Estimates for ideal, clean interfaces

P6/mmm SrAg5(0001) on P4/mmm NbIr(101) by ML-predicted r²SCAN+rVV10 → ideal work of separation 2.74 J m⁻²
HfSiS (001) [P4/nmm]/BaSnO₃ (100) [Pm3̄m] interface by ML-predicted r²SCAN+rVV10 (remark: this method failed a lab check: work of separation) → ideal work of separation 0.94 J m⁻²
Fm-3m Co2MnSi(110) on F-43m BeTe(110) by ML-predicted r²SCAN+rVV10 (remark: this method failed a lab check: work of separation) → ideal work of separation 1.69 J m⁻²
CdTe (100) [F4̄3m]/BaHI (001) [P4/nmm] interface by ML-predicted r²SCAN+rVV10 → ideal work of separation 0.39 J m⁻²
W₂B (001) [I4/mcm]/RuAl (100) [Pm3̄m] interface by ML-predicted r²SCAN+rVV10 → ideal work of separation 6.29 J m⁻²
V (110) [Im3̄m]/BeO (112̄0) [P6₃mc] interface by ML-predicted r²SCAN+rVV10 (remark: this method failed a lab check: work of separation) → ideal work of separation 1.52 J m⁻²
La (111) [Fm3̄m]/Ni₃Sn₄ (001) [C2/m] interface by ML-predicted r²SCAN+rVV10 → ideal work of separation 2.44 J m⁻²
Mg (0001) [P6₃/mmc]/MgV₂O₆ (101̄) [C2/m] interface by ML-predicted r²SCAN+rVV10 (remark: this method failed a lab check: work of separation) → ideal work of separation 1.94 J m⁻²
K₂PtCl₄ (100) [P4/mmm]/SrF₂ (111) [Fm3̄m] interface by ML-predicted r²SCAN+rVV10 → ideal work of separation 0.23 J m⁻²
RuAl (111) [Pm3̄m]/ZrH₂ (101) [I4/mmm] interface by ML-predicted r²SCAN+rVV10 → ideal work of separation 3.46 J m⁻²
NbIr₃ (100) [Pm3̄m]/LaZn₅ (101̄0) [P6/mmm] interface by ML-predicted r²SCAN+rVV10 → ideal work of separation 4.4 J m⁻²
GaN (110) [F4̄3m]/La₂Si₂O₇ (011) [P2₁/c] interface by ML-predicted r²SCAN+rVV10 → ideal work of separation 0.99 J m⁻²